* Mo3Sr/a-ZrO2: ML-r²SCAN (remark: a learned potential made the glass; this method failed a lab check) effective work function 3.54 eV